# Properties predicted by machine learning for materials that may not exist (not first-principles results)

compound, space group, theory, remark, result
Y3In2SnGe3, C2/m, ML-r²SCAN, -, average linear thermal expansivity at room temperature 14.8 ppm/°C
MoAl₂GeHf₂, "Pmc2₁, #26", ML-HSE, -, predicted E_gap 0.00 eV
BaRuP, P4/nmm, ML-r2SCAN+rVV10, -, formation enthalpy -0.92 eV per atom
"crystalline Re electrode on a-HfO₂, with 7 interfacial O atoms per nm²", -, ML-r²SCAN, a learned potential made the glass; this method failed a lab check, effective work function 4.95 eV
Ag₂BiCuAl₄O₁₂, "P1̄, #2", ML-r2SCAN and HSE06, -, static dielectric constant 15.1
lead hafnium chloride (PbHfCl₆), "C2, #5", ML-r2SCAN+rVV10, -, hole effective mass 1.98 m₀
magnesium indium vanadium sulfide (MgInVS₄), "Imma, #74", ML-r²SCAN, -, formation enthalpy -1.14 eV per atom
Ti₂Si₃Br₅F₁₅ (011), "P2₁, #4", ML-r2SCAN+rVV10, -, surface energy σ 0.15 J/m2